{"compound": "monoclinic InPO₄·2H₂O", "method": "ML-r2SCAN + spin-orbit coupling", "linear spin-splitting coefficient for holes [eV Å]": 0.0000}
{"compound": "CaTe₂", "space_group": "I4/mcm", "method": "ML-r2SCAN + spin-orbit coupling", "linear spin-splitting coefficient for holes [eV Å]": 0.0000}
{"compound": "Al₂ZnSrS₅", "space_group": "P2₁2₁2", "method": "ML-r2SCAN + spin-orbit coupling", "linear spin-splitting coefficient for holes [eV Å]": 0.0807}
{"compound": "CdMg₂La₃I₃O₁₈", "space_group": "P1̄", "method": "ML-r2SCAN + spin-orbit coupling", "linear spin-splitting coefficient for holes [eV Å]": 0.0000}
{"compound": "SnAl₂MgSb₄", "space_group": "I4̄2m", "method": "ML-r2SCAN + spin-orbit coupling", "linear spin-splitting coefficient for holes [eV Å]": 0.1396}
{"compound": "Cu₂Ta₃GeHS₁₁", "space_group": "I4̄m2", "method": "ML-r2SCAN + spin-orbit coupling", "linear spin-splitting coefficient for holes [eV Å]": 0.0984}
{"compound": "BeHfNa₂Te₄", "space_group": "P4̄", "method": "ML-r2SCAN + spin-orbit coupling", "linear spin-splitting coefficient for holes [eV Å]": 0.2608}
{"compound": "C₈H₁₂N₂O₂Zn₂", "space_group": "Cmc2₁", "method": "ML-r2SCAN + spin-orbit coupling", "linear spin-splitting coefficient for holes [eV Å]": 0.0722}
{"compound": "ZnBa₂B₂Se₆", "space_group": "C2/m", "method": "ML-r2SCAN + spin-orbit coupling", "linear spin-splitting coefficient for holes [eV Å]": 0.0000}
{"compound": "LaSi2N3Cl2", "space_group": "R32", "method": "ML-r2SCAN + spin-orbit coupling", "linear spin-splitting coefficient for holes [eV Å]": 0.0814}
{"compound": "AuK₃H₆", "space_group": "Fm3̄m", "method": "ML-r2SCAN + spin-orbit coupling", "linear spin-splitting coefficient for holes [eV Å]": 0.0000}
{"compound": "AuNaO₂", "space_group": "Pmn2₁", "method": "ML-r2SCAN + spin-orbit coupling", "linear spin-splitting coefficient for holes [eV Å]": 0.1772}
{"compound": "BiAg₂KCl₆", "space_group": "R3̄", "method": "ML-r2SCAN + spin-orbit coupling", "linear spin-splitting coefficient for holes [eV Å]": 0.0000}
{"compound": "Pt₃Mg₂O₈", "space_group": "C2/m", "method": "ML-r2SCAN + spin-orbit coupling", "linear spin-splitting coefficient for holes [eV Å]": 0.0000}
{"compound": "ScAgGeS₄", "space_group": "Cmc2₁", "method": "ML-r2SCAN + spin-orbit coupling", "linear spin-splitting coefficient for holes [eV Å]": 0.0837}
{"compound": "AgKCSeS₂", "space_group": "P2₁", "method": "ML-r2SCAN + spin-orbit coupling", "linear spin-splitting coefficient for holes [eV Å]": 0.1175}
{"compound": "Ba₂OSe", "space_group": "P4/nmm", "method": "ML-r2SCAN + spin-orbit coupling", "linear spin-splitting coefficient for holes [eV Å]": 0.0000}
{"compound": "Fr₂SiP₂", "space_group": "Ibam", "method": "ML-r2SCAN + spin-orbit coupling", "linear spin-splitting coefficient for holes [eV Å]": 0.0000}
{"compound": "Fe₂Cs₃I₉", "space_group": "P6₃/mmc", "method": "ML-r2SCAN + spin-orbit coupling", "linear spin-splitting coefficient for holes [eV Å]": 0.0000}
{"compound": "CeYTl₂Te₄", "space_group": "P2/m", "method": "ML-r2SCAN + spin-orbit coupling", "linear spin-splitting coefficient for holes [eV Å]": 0.0000}
{"compound": "MgHgS₂", "space_group": "P4̄m2", "method": "ML-r2SCAN + spin-orbit coupling", "linear spin-splitting coefficient for holes [eV Å]": 0.1501}
{"compound": "CuCd2NO6", "space_group": "C2/c", "method": "ML-r2SCAN + spin-orbit coupling", "linear spin-splitting coefficient for holes [eV Å]": 0.0000}
{"compound": "Mg3(PO4)2", "space_group": "P21/c", "method": "ML-r2SCAN + spin-orbit coupling", "linear spin-splitting coefficient for holes [eV Å]": 0.0000}
{"compound": "KIF4", "space_group": "C2/c", "method": "ML-r2SCAN + spin-orbit coupling", "linear spin-splitting coefficient for holes [eV Å]": 0.0000}
{"compound": "InAlSrSe₂", "space_group": "Fddd", "method": "ML-r2SCAN + spin-orbit coupling", "linear spin-splitting coefficient for holes [eV Å]": 0.0000}
{"compound": "ZrSc₃K₃Po₈", "space_group": "R3̄m", "method": "ML-r2SCAN + spin-orbit coupling", "linear spin-splitting coefficient for holes [eV Å]": 0.0000}
{"compound": "RhLiNa₂Br₆", "space_group": "P3̄m1", "method": "ML-r2SCAN + spin-orbit coupling", "linear spin-splitting coefficient for holes [eV Å]": 0.0000}
{"compound": "K₁₅Fr₂H₁₁O₃", "space_group": "Pm", "method": "ML-r2SCAN + spin-orbit coupling", "linear spin-splitting coefficient for holes [eV Å]": 0.0784}
{"compound": "BaGaTaO5", "space_group": "C2/c", "method": "ML-r2SCAN + spin-orbit coupling", "linear spin-splitting coefficient for holes [eV Å]": 0.0000}
{"compound": "RbThTe2Br", "space_group": "P21/m", "method": "ML-r2SCAN + spin-orbit coupling", "linear spin-splitting coefficient for holes [eV Å]": 0.0000}
{"compound": "BiY₃K₄S₈", "space_group": "R3̄m", "method": "ML-r2SCAN + spin-orbit coupling", "linear spin-splitting coefficient for holes [eV Å]": 0.0000}
{"compound": "Li₂FrBr₃", "space_group": "Cmcm", "method": "ML-r2SCAN + spin-orbit coupling", "linear spin-splitting coefficient for holes [eV Å]": 0.0000}